Machine-learning estimates, not calculations

| crystal | space group | case | theory | remark | result |
|---|---|---|---|---|---|
| α-quartz SiO2 | P3221 | Ge on Si's site next to Zn on Si's site | ML-estimated HSE06 | - | pairing energy (isolated defects minus complex) for Fermi energy at the conduction band edge -0.52 eV |
| β-gallium oxide | - | carbon–nickel complex (C_O–Niᵢ) | ML-predicted HSE06 | shallow levels aren't counted | (-1/-2) CTL above the VBM 4.15 eV |
| zinc-blende indium phosphide | - | lutetium–cobalt complex (Lu_In–Coᵢ) | ML-HSE06 | shallow levels aren't counted | (+2/+1) CTL above the VBM 0.27 eV |
| hexagonal La2O3 | P-3m1 | Re on La's site next to Sn on La's site | ML-HSE06 | shallow levels aren't counted | (+2/0) CTL above the VBM 3.45 eV |
| beryllium oxide | No. 186 | yttrium interstitial migration, wurtzite, 3+ charge state | surrogate HSE06 | - | migration barrier 2.2 eV |
| zircon-type hafnium silicate | - | manganese–strontium complex (Mn_Hf–Sr_Si) | ML-predicted HSE06 | shallow levels aren't counted | (+2/+1) CTL above the VBM 0.59 eV |
| zinc-blende gallium antimonide | No. 216 | arsenic–iron complex (As_Ga–Feᵢ) | surrogate HSE06 | shallow levels aren't counted | (+1/0) CTL above the VBM 0.32 eV |
| monoclinic hafnium oxide | No. 14 | beryllium–titanium complex (Be_Hf–Ti_Hf) | ML-estimated HSE06 | shallow levels aren't counted | (-3/-4) CTL below the CBM 0.05 eV |
| silicon carbide | No. 216 | cadmium interstitial migration, 3C, neutral charge state | surrogate HSE06 | - | migration barrier 1.58 eV |
| ZrSiO4 | I41/amd | S migration by the interstitial mechanism, zircon-type, charge 0 | ML-predicted r2SCAN | - | migration barrier 0.41 eV |
| beta-Si3N4 | P63/m | interstitial Be next to interstitial Be | ML-predicted HSE06 | - | pairing energy (isolated defects minus complex) for neutral pair from neutral constituents 1.32 eV |
| B1 magnesium oxide | - | sulfur–vacancy complex (S_O–V_O) | ML-estimated HSE06 | - | pairing energy (isolated defects minus complex) for S_O× + V_O•• -> (S_O-V_O)•• 0.65 eV |
| HZO | No. 7 | phosphorus–zinc complex (P_Hf–Zn_Hf), an ordered alloy | ML-predicted HSE06 | - | pairing energy (isolated defects minus complex) for P_Hf• + Zn_Hf× -> (P_Hf-Zn_Hf)• 0.93 eV |
| bixbyite indium oxide | No. 206 | strontium–strontium complex (Sr_In–Sr_In) | ML-estimated HSE06 | - | pairing energy (isolated defects minus complex) for Sr_In× + Sr_In× -> (Sr_In-Sr_In)× 0.67 eV |
| rutile tin dioxide | - | nitrogen–zirconium complex (N_O–Zr_Sn) | ML-estimated HSE06 | shallow levels aren't counted | (+5/+4) CTL above the VBM 0.59 eV |
| germanium dioxide | No. 152 | silver interstitial migration, α-quartz, 2+ charge state | ML-r2SCAN | - | migration barrier 0.25 eV |
| YAG | No. 230 | zirconium interstitial migration, garnet, 2+ charge state | ML-predicted r2SCAN | - | migration barrier 1.34 eV |
| 2H-tungsten disulfide | - | lanthanum–carbon complex (La_W–Cᵢ) | ML-estimated HSE06 | shallow levels aren't counted | (-1/-2) CTL above the VBM 1.32 eV |
| Cu2O | Pn-3m | F on O's site next to interstitial Li | ML-HSE06 | shallow levels aren't counted | (+2/0) CTL above the VBM 0.28 eV |
| tetragonal strontium titanate | No. 140 | vacancy–nickel complex (V_Ti–Niᵢ) | ML-HSE06 | - | pairing energy (isolated defects minus complex) for V_Ti′′′′ + Niᵢ•• -> (V_Ti-Niᵢ)′′ 1.6 eV |
| cobalt disilicide | No. 225 | migration of the Pt_Si–V_Si pair, fluorite-type | ML-predicted r2SCAN | - | migration barrier 2.02 eV |
| 2H-aluminum nitride | - | beryllium–iron complex (Be_Al–Fe_Al) | ML-HSE06 | - | pairing energy (isolated defects minus complex) for Be_Al× + Fe_Al• -> (Be_Al-Fe_Al)• 0.14 eV |
| zinc-blende gallium arsenide | - | carbon–indium complex (C_Ga–In_Ga) | surrogate HSE06 | shallow levels aren't counted | (+1/-1) CTL above the VBM 1.26 eV |
| baddeleyite (zirconia) | - | boron–antimony complex (B_Zr–Sb_Zr) | surrogate HSE06 | - | pairing energy (isolated defects minus complex) for neutral pair from neutral constituents 3.37 eV |
| CuAu-I ordered InGaAs2 | P-4m2 | Ca on In's site next to a vacancy of As, an ordered alloy | surrogate HSE06 | - | pairing energy (isolated defects minus complex) for neutral pair from neutral constituents 1.31 eV |
| molybdenum | No. 229 | migration of the La_Mo–V_Mo pair, bcc | estimated r2SCAN | - | migration barrier 1.74 eV |
| cubic cadmium telluride | - | rhenium–yttrium complex (Re_Cd–Y_Cd) | surrogate HSE06 | - | pairing energy (isolated defects minus complex) for Re_Cd× + Y_Cd• -> (Re_Cd-Y_Cd)• 0.08 eV |
| germanium-I | - | iodine–silicon complex (I_Ge–Si_Ge) | ML-estimated HSE06 | - | pairing energy (isolated defects minus complex) for I_Ge• + Si_Ge× -> (I_Ge-Si_Ge)• 0.16 eV |
| carbon | No. 227 | oxygen–beryllium complex (O_C–Beᵢ) | ML-predicted HSE06 | shallow levels aren't counted | (0/-1) CTL above the VBM 3.63 eV |
| calcium fluoride | No. 225 | chlorine–yttrium complex (Cl_F–Y_Ca) | ML-HSE06 | shallow levels aren't counted | (+2/+1) CTL above the VBM 1.26 eV |
| BN | F-43m | C on N's site next to interstitial F | ML-predicted HSE06 | - | pairing energy (isolated defects minus complex) for C_N• + Fᵢ• -> (C_N-Fᵢ)•• 1.98 eV |
| rutile titanium dioxide | No. 136 | fluorine–nitrogen complex (F_O–N_O) | ML-HSE06 | - | pairing energy (isolated defects minus complex) for F_O• + N_O••••••• -> (F_O-N_O)•••••••• -0.44 eV |